strontium hafnate/La₀.₅Bi₀.₅ScO₃ heterojunction on a (001) CaTiO₃ substrate; an ML model of a dielectric-dependent hybrid + SOC (remark: this method failed a lab check); electron barrier from the first layer into the second: -1.20 eV